{"formula": "60.8SnO2-10.5Al2O3-21GeO2-7.7ZnO glass (mol%)", "xc": "ML-r2SCAN+rVV10", "remark": "a learned potential made the glass", "formation energy E_f [eV per atom]": -1.96}
{"formula": "amorphous Ti44Nb20Hf18Ta18 oxide", "xc": "ML-r2SCAN+rVV10", "remark": "a learned potential made the glass", "formation energy E_f [eV per atom]": -3.22}